Estimated by a model fitted to DFT

[ML-predicted r2SCAN+rVV10] P63/mmc Ru(10-10) on P63/mmc Nb4AlC3(0001): work of separation W_sep = 5.82 J/m^2
[ML-predicted r2SCAN+rVV10] orthorhombic CsO(011) with a rhombohedral RbLuS2(10-11) overlayer: work of separation W_sep = 0.4 J/m^2